# Approximate values from a learned model for real and hypothetical materials (not calculations)

ML-r²SCAN predicts that the (100) facet of BiGaO3 [Pbcm] has a surface energy γ of 0.64 J/m^2.